# Output of a DFT surrogate for known or invented materials

According to ML-RPBE, the (001) surface of Zn6Sc5Si (Immm) has an adsorption energy of O by RPBE of -2.49 eV.
At the ML-HSE06 hybrid DFT level, Gd7YAg8Se24 (Pbcm) shows a predicted band gap of 0.92 eV.
According to ML-r2SCAN+rVV10, Nb(110) on top of berlinite-type AlPO4(10−12) (remark: this method failed a lab check) has a work of separation of 1.41 J/m².
According to ML-r2SCAN meta-GGA, amorphous Sn0.36In0.24Ga0.23W0.17O1.935 (remark: a learned potential made the glass) has a static dielectric constant of 14.1.
According to ML-DFT (PBEsol), Zr3Ta2N4 (P6_3/mmc) has a shear modulus of 159 GPa.
According to ML-r2SCAN+rVV10 with HSE06 band edges, an InGaP2(100) [zincblende (110)]/orthorhombic SrZrO3(010) heterostructure has a valence offset (film less substrate) of 2.64 eV.
At the ML-r2SCAN+rVV10 level, the TaN(100)–1L TiS3 interface shows a unrelaxed work of separation of 3.84 J/m².
At the ML-r2SCAN+rVV10 level, Te30H10S3O2 (Pnn2) shows a formation energy of -0.09 eV/atom.